CaIn on amorphous HfSiO4 with 2 O/nm² between them
functional: ML-r2SCAN
remark: a learned potential made the glass
ideal work of separation with unrelaxed surfaces: 2.16 J/m^2

Ba2PdIrGa6 in R-3m
functional: ML-r2SCAN
predicted band gap: 0.00 eV

AuAlS2(010) surface in Cmme, from the bulk band edges
functional: ML-r²SCAN+rVV10
IP: 5.61 eV

Hg4SiO4 in I4_1/a
functional: ML-r²SCAN+rVV10 and HSE06
electronic dielectric constant: 5.37

Ge0.37Si0.03Te0.24S0.36 glass
functional: an ML model of a learned potential
mass density: 3.97 g/cm³

K0.5Na0.5SbO3/YScO3 heterojunction grown on KTaO3(001)
functional: an ML model of a dielectric-dependent hybrid + SOC
remark: this method failed a lab check
CBO (YScO3 relative to K0.5Na0.5SbO3): 3.95 eV

amorphous Hf0.6Ga0.4O1.1N0.47 on GaN
functional: ML-r²SCAN with hybrid band edges
remark: a learned potential made the glass; this method failed a lab check
conduction band offset (CBO, Hf0.6Ga0.4O1.1N0.47 relative to GaN): 1.08 eV

CrMn3Se8(10-14) surface in R-3m
functional: ML-r²SCAN+rVV10
surface energy: 0.49 J/m^2

B0.26C0.46N0.28 glass (density 3.372 g/cm³)
functional: ML-r²SCAN+rVV10
remark: a learned potential made the glass
E_form: 0.03 eV/atom

CoPt2Be in P4/mmm
functional: ML-r2SCAN
plasma frequency: 6.18 eV

NaBa2SiO4F in I4/mcm
functional: ML-r2SCAN
me*: 0.69 m_e

Y in W at 750 K
functional: ML-r2SCAN
free energy of grain boundary segregation: -1.86 eV

LiRa2TaN3F in Pbca
functional: ML-r2SCAN
mh: 3.5 m_e

KLiNpTe3 in Cmcm
functional: ML-r²SCAN+rVV10
me*: 5.3 m_e

ordered Hf0.8Zr0.2O(100) surface in I4/m
functional: ML-r2SCAN
surface energy: 1.51 J/m^2

Sr3CaTe4Pd4 in P-31m, (10-10) surface
functional: ML-r2SCAN
surface energy: 0.66 J/m^2